Approximate values from a learned model (not calculations).

Q: What does ML-r²SCAN+rVV10 give for AuAlTe2 (P42/m, tetragonal)?
A: The bulk modulus B is 13.6 GPa.

Q: What does ML-r²SCAN+rVV10 with HSE06 band edges give for Ca4As2O (001) [I4/mmm]/CdP2 (100) [Pna21], fit 2?
A: The valence band discontinuity ΔEv (positive if higher in Ca4As2O) is 0.27 eV.

Q: What does ML-r²SCAN with HSE06 band edges give for a W-on-Ta substitution in TmTa3O9 (Pnma, orthorhombic) (remark: further charges may be stable; 4f levels left out)?
A: The (+/0) defect level above the top of the valence band is 3.23 eV.

Q: What does ML-r2SCAN give for Cu12MgZn6 (Im-3, cubic)?
A: The shear modulus is 41.6 GPa.

Q: What does ML-r²SCAN with HSE06 band edges give for N on O's site in In2Fe4Ru3O15 (Cc) (remark: further charges may be stable)?
A: The (0/-) defect level above the top of the valence band is 0.84 eV.

Q: What does ML-HSE06 give for Gd4Y12O23 (P1, triclinic)?
A: The estimated E_gap is 1.84 eV.

Task: estimate the ML-r²SCAN+rVV10 result for a-Te-C-Se (28 at.% C and 9 at.% Se, balance Te) (remark: a learned potential made the glass).
Answer: formation energy per atom 0.08 eV per atom

Q: What does ML-r2SCAN give for an isolated Cu impurity in Mn (I-43m, cubic)?
A: The solution energy relative to the elemental solute is -0.11 eV.

Q: What does ML-r²SCAN and r²SCAN+rVV10 give for BaSeO3 (Pnma, orthorhombic)?
A: The optical dielectric constant is 3.30.

Task: estimate the ML model of a dielectric-dependent hybrid with spin–orbit coupling result for the β-Ga1.75In0.25O3/β-Al0.75In0.5Ga0.75O3 interface, strained to β-Al0.25In0.5Ga1.25O3 (010) (remark: this method failed a lab check).
Answer: conduction band discontinuity ΔEc (positive if higher in β-Al0.75In0.5Ga0.75O3) 0.26 eV

Q: What does ML-r²SCAN+U give for the (01-12) surface of Cd3VCl8 (R-3m, rhombohedral) (from the bulk band edges)?
A: The valence band maximum below the vacuum level is 6.13 eV.

Task: estimate the ML-r²SCAN+rVV10 result for a neutral S monovacancy in Sr3GeS (Pnma, orthorhombic) (μ_S at the S-rich limit).
Answer: defect formation energy 5.40 eV

Q: What does ML-r2SCAN give for the (001) surface of Cd2Al2Te5 (C2, monoclinic)?
A: The E_ads(O) from r2SCAN is 0.61 eV.

Q: What does ML-HSE06 give for Na2Ba3Sr3Ca2B6N12 (R-3m, rhombohedral)?
A: The E_f is -1.05 eV per atom.

Q: What does ML-r2SCAN give for MnSc16Ge15O56 (R-3m, rhombohedral)?
A: The estimated E_gap is 2.84 eV.

Task: estimate the ML-r²SCAN with hybrid band edges result for the interface between N0.7Hf0.3O2.35 and GaN (remark: a learned potential made the glass; this method failed a lab check).
Answer: CBO (N0.7Hf0.3O2.35 relative to GaN) 2.23 eV

Q: What does ML-r²SCAN+rVV10 give for ZnSe (110) [F-43m] on top of SrCaSn (001) [Pnma], fit 2 (remark: this method failed a lab check)?
A: The interface separation energy is 0.96 J m-2.

Task: estimate the ML-r²SCAN+U result for AcGeMoO6 (R-3m, rhombohedral).
Answer: bulk modulus B 154 GPa

Task: estimate the ML model of a dielectric-dependent hybrid with spin–orbit coupling result for the Pb0.5Sr0.5SnO3/YLuO3 interface, strained to SrHf0.5Ti0.5O3 (001) (remark: this method failed a lab check).
Answer: valence band discontinuity ΔEv (positive if higher in Sr0.5Pb0.5SnO3) -0.08 eV

Q: What does ML-r²SCAN+rVV10 give for CrB4 (001) [Pnnm] on top of HfGe2 (021) [Cmcm] (remark: this method failed a lab check)?
A: The interface separation energy is 2.77 J m-2.

Q: What does ML-r2SCAN give for Ca2NiMn4B4 (Fmmm, orthorhombic)?
A: The Drude plasma energy ħΩ_p is 2.06 eV.

Q: What does ML-r2SCAN give for Ca5Au3 on top of Si (111), with Ge segregation?
A: The specific interfacial energy is 0.12 J m-2.

Task: estimate the ML-r²SCAN+rVV10 result for Rb4Ce3USe8 (R-3m, rhombohedral).
Answer: effective mass of holes 18.4 mₑ

Q: What does an ML model of the study of adsorption in HSE06 (starting from r²SCAN's structures) give for the (010) surface of ThRuC2 (Amm2, orthorhombic)?
A: The E_ads of COOH (HSE06) is -2.05 eV.